Estimates, from a fitted model

# ML-estimated Debye temperature Θ_D [K]; ML-estimated thermal conductivity [W/(cm K)]; ML-estimated heat of formation [eV/atom]; ML-estimated bulk modulus B [GPa]; ML-estimated modulus of rigidity [GPa]
Ti₀.₅₉Zr₀.₄₁ 309, 0.17, -0.04, 100, 37
CsRhSe₂ 214, 0.018, -0.81, 53, 27
Cmcm GdGaRu2N 317, 0.11, -0.74, 160, 79
AsPrRh 244, 0.060, -1.16, 110, 35
Ba4SrZrIr4O15 320, 0.015, -2.25, 130, 46
Cd₇Nb₆ (No. 166) 293, 0.21, 0.03, 130, 60
Cr3Co 530, 0.09, 0.04, 200, 100
As₂BeRb₄ 147, 0.011, -0.50, 16, 6.8